Throughout this document, values are a machine-learned model's estimates of what the named functional would produce, not calculations or measurements. Some random noise has been added.

This section concerns a substitutional As atom paired with the Cd-on-Ge substitution at nearest-neighbour distance in germanium, whose binding energy (drop in energy from two distant neutral defects to one neutral pair) in estimated HSE06 is 1.63 eV.
For the trap binding energy (last interstitial only, all species neutral, positive if trapped) for Ge containing the Ta interstitial attached to the dopant-decorated vacancy SbV, the estimated HSE06 value is about 2.7 eV.
Turning to the O interstitial with an extra O atom between lattice sites as its nearest neighbour in HfZrO4, the estimated HSE06 binding energy (neutral pair relative to its separate neutral parts, positive if bound) amounts to 0.0 eV.
[estimated r2SCAN+rVV10] The work of separation (relaxed, with the impurity staying on whichever surface gives the lower energy) for the Pb(111)/B-ended aluminium diboride-type VB2(0001) boundary decorated with O impurities at 1.2e15 cm⁻² (remark: this method has passed no lab check, and failed one on pairs that react) is 1.4 J/m².
System: interstitial Zn attached to the vacancy-dopant cluster Te3V in Ge (Fd-3m); functional: estimated HSE06; incremental binding energy (separate cluster and interstitial minus the combined complex, all neutral): 2.03 eV.
Estimated HSE06 defect-defect binding energy for the Ti_W substitutional defect and Na at a site normally held by W side by side in monolayer WSe2 (remark: all defects neutral): 1.0 eV.
Estimated HSE06 | the first-neighbour pair formed by an interstitial Co atom and one Ca atom in place of a host Si atom in Si (Fd-3m) | neutral complex binding energy | 2.69 eV
For Hf at an interstitial site with one Cu atom in place of a host Si atom as its nearest neighbour in Si (Fd-3m), the association energy (energy released on pairing, with all species neutral) at the estimated HSE06 level of theory is about 2.1 eV.
Estimated r2SCAN puts the segregation energy per dopant atom for substitutional S on the Si site at the interface that Si(001) forms with VGe2 (CrSi2 type) (remark: an idealized interface) at -2.76 eV.
